glassy In10S35Te55 / ML-r2SCAN+rVV10 (remark: a learned potential made the glass) / dens.: 4.95 g/cm³
glassy Na0.8Si0.2OxNy (N/(N+O) = 0.5) / ML-r2SCAN+rVV10 (remark: a learned potential made the glass) / dens.: 2.77 g/cm³
non-crystalline B16Ni21Si6W57 / ML-r2SCAN meta-GGA (remark: a learned potential made the glass) / dens.: 15.31 g/cm³
glassy Y2O3-SiO2-GeO2 (37.9 mol% Y2O3 and 19.3 mol% GeO2, balance SiO2) / ML-r2SCAN+rVV10 (remark: a learned potential made the glass) / dens.: 4.34 g/cm³